Formula  Space group  Case  Theory  E_f [eV]
Cr2GeO4  Fddd  neutral V_O center, O-rich  ML-r2SCAN+U  4.08
V2MnTeO7  P-1  neutral Vac_O center, O-rich  ML-r2SCAN+U  3.29
VPu2Na3Se6  C2/m  neutral Vac_Se center, Se-rich  ML-r2SCAN  3.21
ScB7N8  Cm  neutral N vacancy, N-rich  ML-r2SCAN  5.57
GaAu4Mg5  P4/mmm  neutral V_Ga center, Ga-rich  ML-r2SCAN  0.30
YTi3N4  Pm-3m  neutral V_Y center, Y-rich  ML-r2SCAN  2.27
Rh2CoMn3As3  Amm2  neutral V_Co center, Co-rich  ML-r2SCAN  0.22
C8H2Mn2O6  R-3  neutral V_H center, H-rich  ML-r2SCAN  1.69
Ca3InP3  Pnma  neutral P vacancy, P-rich  ML-r2SCAN  2.49
Mn5CaP3  Cmcm  neutral V_Ca center, Ca-rich  ML-r2SCAN+rVV10  3.15
GaPdHo  Pnma  neutral V_Ga center, Ga-rich  ML-r2SCAN  1.96
Cu3Ir  Pmmn  neutral Cu vacancy, Cu-rich  ML-r2SCAN  1.05
CoN  Pm-3m  neutral V_Co center, Co-rich  ML-r2SCAN  0.81
La2S6O21  P-1  neutral V_O center, O-rich  ML-r2SCAN  2.05
Al5Ni  I4/mcm  neutral V_Ni center, Ni-rich  ML-r2SCAN  2.67
Tb3CeFe3MoBrO13  P-1  neutral O vacancy, O-rich  ML-r2SCAN+U  4.04
La2RbFrSe4O16  Imm2  neutral V_O center, O-rich  ML-r2SCAN  1.03
Cu2GeTe3  C2/m  neutral V_Cu center, Cu-rich  ML-r2SCAN  0.21
Hf2Ga2NaN5  P6_3mc  neutral V_N center, N-rich  ML-r2SCAN  2.48
ordered Li0.25Na0.75TaO3  R3c  neutral V_O center, O-rich  ML-r2SCAN  6.31
BaBe2P2O8  P-3m1  neutral V_P center, P-rich  ML-r2SCAN  13.08
Al2TeS2  I41md  neutral Te vacancy, Te-rich  ML-r2SCAN+rVV10  3.07
Se2OCl2  Cmc21  neutral O vacancy, O-rich  ML-r2SCAN  1.22
Ba3ScB3O9  R-3  neutral V_O center, O-rich  ML-r2SCAN  6.46